ML-r²SCAN gives Ge in dilute solid solution in Cr (Fm$\bar{3}$m) a heat of solution from its element of -0.10 eV.